Estimates, from a fitted model

# ML-estimated band gap E_g [electron volts]; ML-estimated highest optical phonon frequency [cm^-1]; ML-estimated formation enthalpy [eV/atom]
MgFeO2 = 2.69 534 -2.29
Zn0.7Be0.3Se = 3.35 495 -0.90
Ag0.94K0.06NdSeO = 2.17 416 -2.10
Al0.9Ga0.1As0.34Sb0.66 (F-43m) = 1.53 365 -0.36
Cu1.79Ag0.21ZnSnSe4 = 1.00 240 -0.48
Er2TeO2 = 2.10 491 -3.22
Ba3AsP (P63/mmc) = 0.97 240 -1.21
BaKCO3F (P-6m2) = 6.31 1418 -2.63
Mn0.0192Co0.0008MoSe2 = 1.41 353 -0.78
NaSm(AsS3)2 (P21/c) = 2.02 416 -0.91
Cu2CdGeS1.59Se2.41 = 1.60 357 -0.45
Sr4Bi6Se11.7S1.3 = 0.56 173 -1.00
SbPRu = 0.59 414 -0.39
CsSnCl0.47Br2.53 = 1.92 111 -1.40
B6As0.75Si0.25 = 3.14 1079 -0.21
CsPbBr2.3Cl0.7 = 2.46 140 -1.48